Near room temperature, the ML-estimated Debye temperature Θ_D of Fe₀.₂₈Ni₀.₇₂ is 461 K.

RT ML-estimated Debye temperature of TiSEu: 223 kelvins